Neural-network predictions for materials that may not exist.

- SnGeSiS₆ in I4₁/a, No. 88: ML-r2SCAN+rVV10 energy of formation -0.50 eV/atom
- Ni₃₀Zn₇Ca₁₀As₂₁ in P4̄m2, No. 115: ML-r2SCAN energy of formation -0.58 eV/atom
- RbLiBaCaH6 in F-43m: ML-r2SCAN energy of formation -0.47 eV/atom
- SnSc₁₆Sb₃Te₉N₃ in P2₁/m, No. 11: ML-r2SCAN energy of formation -1.40 eV/atom